# Estimates from a network trained on simulations

ML-DFT-r2SCAN run on In2Zn3MgFe3 [Amm2, No. 38] finished: transverse speed of sound = 2.51 km s⁻¹
ML-DFT-r2SCAN run on RaZrF6 [P21/c] finished: transverse speed of sound = 1.88 km s⁻¹
ML-DFT-r2SCAN run on ZrVMo4 [Cmmm] finished: transverse speed of sound = 3.10 km s⁻¹
ML-DFT-r2SCAN run on GaHg2CuSe4 [I-4, No. 82] finished: transverse speed of sound = 1.71 km s⁻¹
ML-r²SCAN+rVV10 run on Ba2Cu2S3 [C2/m] finished: transverse speed of sound = 1.98 km s⁻¹
ML-DFT-r2SCAN run on ZrHfCa2S6 [Fm-3m, No. 225] finished: transverse speed of sound = 3.04 km s⁻¹
ML-DFT-r2SCAN run on Mg5TeSe4 [P-3, No. 147] finished: transverse speed of sound = 2.57 km s⁻¹
ML-DFT-r2SCAN run on Rh2CuTiB2 [P2/c, No. 13] finished: transverse speed of sound = 3.34 km s⁻¹
ML-DFT-r2SCAN run on SnCsPS4 [Pnma, No. 62] finished: transverse speed of sound = 1.35 km s⁻¹
ML-DFT-r2SCAN run on TaRu7 [P-6m2] finished: transverse speed of sound = 3.53 km s⁻¹
ML-DFT-r2SCAN run on Mn3BSe4 [I-42m] finished: transverse speed of sound = 2.14 km s⁻¹
ML-r²SCAN+rVV10 run on InLa2Te [Cmcm, No. 63] finished: transverse speed of sound = 2.08 km s⁻¹
ML-DFT-r2SCAN run on Pd9Pt2Y3 [Immm, No. 71] finished: transverse speed of sound = 2.08 km s⁻¹
ML-DFT-r2SCAN run on HfRuSi [P-62m] finished: transverse speed of sound = 3.25 km s⁻¹
ML-DFT-r2SCAN run on Ca8Ga2Se [C2/m] finished: transverse speed of sound = 2.44 km s⁻¹
ML-DFT-r2SCAN run on RuRhVMg [Pmc2_1, No. 26] finished: transverse speed of sound = 3.26 km s⁻¹
ML-DFT-r2SCAN run on Zn3La4As [R-3m, No. 166] finished: transverse speed of sound = 1.92 km s⁻¹
ML-r²SCAN+rVV10 run on Sr2Hf2BiSb [P4mm] finished: transverse speed of sound = 2.05 km s⁻¹
ML-DFT-r2SCAN run on Rh2RuTa [P4/mmm, No. 123] finished: transverse speed of sound = 3.41 km s⁻¹
ML-DFT-r2SCAN run on Se5Ge4 [Pnma, No. 62] finished: transverse speed of sound = 1.75 km s⁻¹
ML-DFT-r2SCAN run on ditantalum pentoxide (Ta2O5) [C2/m, No. 12] finished: transverse speed of sound = 2.89 km s⁻¹
ML-DFT-r2SCAN run on Au4IrCr4Sc9La2 [F222, No. 22] finished: transverse speed of sound = 2.04 km s⁻¹
ML-DFT-r2SCAN run on Ga2Ti4Cu [R-3m, No. 166] finished: transverse speed of sound = 2.96 km s⁻¹
ML-DFT-r2SCAN run on Hf5Ga4 [C2/m] finished: transverse speed of sound = 2.50 km s⁻¹